Surrogate-model predictions

[ML-r²SCAN+rVV10] P63/mmc Hf(10-10) on P6/mmm ScB2(11-20): work of separation per unit area = 4.14 J m-2